Within ML-r2SCAN meta-GGA, Cu2Ag3Pt4 [C2/m] is found to have an ωp of 5.12 eV.

Within ML-r2SCAN meta-GGA, Ca3La3Mn2Al6Sn4 [I212121] is found to have an ωp of 1.81 eV.

Ti8Ni16B3C21 [Cmce, orthorhombic] was studied in ML-r2SCAN meta-GGA, where its ωp equals 1.98 eV.

RuAuGa4 [Imma, orthorhombic] was studied in ML-r2SCAN meta-GGA, where its ωp equals 4.59 eV.